# Values estimated by a neural network for possibly hypothetical materials (not simulated directly)

Formula  Symmetry  System  Functional  Remark  Result
LaRu2(111)/aluminum phosphide (110) stack  -  -  ML-r2SCAN+rVV10  this method failed a lab check  W_sep 1.98 J/m2
amorphous Nb0.9Ge0.1O2.45/monolayer molybdenum diselenide gate stack  -  -  ML-r2SCAN with hybrid band edges  a learned potential made the glass; this method failed a lab check  electron barrier height -0.09 eV
V4WMo5  P4/mmm  -  ML-DFT (r2SCAN)  -  shear modulus of elasticity 84 GPa
glassy GeO2-ZrO2-SiO2-ZnO (molar ratio 65:17:13:5)  -  -  ML-r2SCAN+rVV10  a learned potential made the glass  mass per unit volume 3.91 g cm⁻³
Mg14CdCaO16  P4/mmm  -  ML-DFT (r2SCAN)  without LO-TO splitting  maximum zone-center phonon frequency (no LO-TO splitting) 651 cm^-1
Zr2Mn5Ru3O20  P3  interstitial boron atom (B_i)  an ML model of the study of a defect (r2SCAN, against HSE06's band edges)  further charges may be stable  mid-gap defect formation energy in the most favourable chemical-potential limit 1.03 eV
SmAcBe2O5  Cc  -  ML-DFT (r2SCAN)  -  shear modulus of elasticity 80 GPa
K4OsO6  R-3c  -  ML-DFT (r2SCAN)  -  predicted electronic band gap 1.85 eV
CaTlO(PO4)  P2_1  -  ML-hybrid DFT (HSE06)  -  high-frequency relative permittivity 3.28
bilayer NbS2I2  -  -  ML-r2SCAN+rVV10  this method failed a lab check  work of separation W_sep 0.225 J/m2
Nb3Al2  P4/mbm  -  ML-r2SCAN+rVV10  -  E_f -0.39 eV/atom
nickel  -  manganese dissolved at low concentration  ML-DFT (r2SCAN)  -  ΔH_sol (elemental solute reference) -0.43 eV
amorphous In54P37Si9 oxide  -  -  ML-r2SCAN+rVV10  a learned potential made the glass  energy of formation ΔE_f -2.22 eV/atom
strontium gallate  P2_1  -  ML-hybrid DFT (HSE06)  -  predicted electronic band gap 4.80 eV
GdReO5  I-4  -  ML-PBE0  without LO-TO splitting  maximum zone-center phonon frequency (no LO-TO splitting) 1004 cm^-1
glassy Ga2O3-SiO2 (molar ratio 70.9:29.1)  -  -  ML-r2SCAN+rVV10  a learned potential made the glass  energy of formation ΔE_f -2.17 eV/atom
Ca3Mn(WO4)2(OH)6·3H2O  P6_3/mmc  -  ML-hybrid DFT (HSE06)  -  high-frequency relative permittivity 2.91
copper vanadium telluride  P-43m  substitutional chromium impurity at the vanadium site (Cr_V)  ML-DD-RSH-CAM  further charges may be stable  trap level E_t − E_v (+/0) 0.01 eV
oxygen in silver at 600 K  -  -  ML-DFT (r2SCAN)  -  free energy of solute segregation to grain boundaries -0.36 eV
Ca4ZnO5  P-1  (001) face  ML-r2SCAN+rVV10  -  E_vac − E_VBM 4.54 eV
Ca3Ni6As8  Cmcm  -  ML-DFT (r2SCAN)  -  bulk modulus 99 GPa
Ra3Ca2Pt4Zn2As6  I4mm  -  ML-DFT (r2SCAN)  -  shear modulus of elasticity 31.7 GPa
Al2In2Te3S3  P2_1/c  sulfur-on-aluminum antisite (S_Al), under the most favorable growth conditions for the defect  ML-r2SCAN+rVV10 with HSE06 band edges  further charges may be stable  formation energy with the Fermi level at midgap 2.63 eV
Fm-3m GeTe(111) on I-42d CuAlS2(101)  -  -  ML-r2SCAN+rVV10 with HSE06 band edges  -  valence-band edge of GeTe above that of CuAlS2 1.34 eV